Approximate values: calculated results with some random noise added.

Checked the approximate HSE06 E_bind (> 0 is attractive) for Fermi level at the valence band maximum for substitutional O on the N site adjacent to substitutional Zn on the Ga site in GaN (gallium mononitride) and got 0.59 eV.
We consider the Ge/Si(001) heterostructure with an interfacial Ge or Si atom replaced by Te (1.69×10¹⁴ cm⁻²), for which the approximate HSE06 energy change on moving the impurity from the main interface site to a substitutional site in the germanium interior is 0.06 eV.
At the approximate r²SCAN+rVV10 level, the W_sep for a film of Ba2ZnSb2 (010) on BAs (110) is about 0.21 J/m².
System: Ir (001) in contact with MgGa2O4 (001); functional: approximate r²SCAN+rVV10 with HSE06 band edges; n-type Schottky barrier height: about 1.85 eV.
Note on V(Al)-mediated Fe(Al) diffusion in AlAs (aluminium arsenide) (q = -3, unpaired electrons: 5): peak energy of the highest guest-atom jump with approximate HSE06 is about 1.1 eV.
The approximate HSE06 prediction for the energy of segregation from the silicon interior to the interface of substitutional Zn on Ge or Si sites at the Si/Si0.75Ge0.25(001) heterointerface (1.66×10¹⁴ cm⁻²) (remark: the alloy is an ordered stand-in) is -0.35 eV.
Note on H as an interstitial at the interface of Ge on Si0.25Ge0.75(001) (1.59×10¹⁴ per cm²) (remark: the alloy is an ordered stand-in): impurity segregation energy (interface minus bulk Si0.25Ge0.75) with approximate r2SCAN is about 0.11 eV.
With exchange and correlation described by approximate r²SCAN+rVV10 with HSE06 band edges, the band offset VBM(bottom layer) − VBM(top layer) for a bilayer with CdBr2 on top of LaOI (remark: this method failed a lab check: barrier for holes) is about 1.2 eV.
Property: E_bind (> 0 is attractive) for neutral pair from neutral constituents; system: substitutional F on the O site adjacent to substitutional Y on the Hf site in ordered Hf0.5Zr0.5O2 (Pc, long-range-ordered alloy); approximate HSE06 value: 5.17 eV.
Turning to the arsenic impurity occupying germanium site 6 in plane 4, surrounded by 2 Ge and 2 Si, at an amorphous Ti0.50(Si,Ge)0.50 contact on Si0.5Ge0.5 (wide sample 6), the approximate r²SCAN (VASP, unrelaxed, k points: 3) electron injection barrier shift amounts to about -0.4 eV.
In approximate r2SCAN, the metastable (5+/4+) defect level above the top of the valence band associated with substitutional N on the O site adjacent to the O vacancy in hexagonal lanthanum sesquioxide (P-3m1) (remark: a level of N_O–v_O may be missing) is 0.34 eV.
If you need the electron injection barrier shift for B substituting for Si in plane 4 (site 1, 4 Si neighbors) at the a-Ti0.50Si0.50/Si interface, wide sample 1, approximate HSE06 (Ansatz, unrelaxed) gives 0.4 eV.
At the approximate HSE06 level, the E_bind (> 0 is attractive) for neutral pair from neutral constituents for substitutional Ca on the Hf site adjacent to substitutional La on the Hf site in monoclinic hafnium(IV) oxide (P21/c) (remark: the host may rearrange around Ca_Hf–La_Hf(0); the host may rearrange around Ca_Hf(0)) is about 0.62 eV.
Approximate HSE06 | a tellurium divacancy in ZnTe (zinc telluride) (remark: v_Te–v_Te can rearrange into a lower defect; v_Te can rearrange into a lower defect) | E_bind (> 0 is attractive) for neutral pair from neutral constituents | 0.6 eV
